La2MgInN [P4/mmm, #123]; ML-r2SCAN meta-GGA; K0: 71 GPa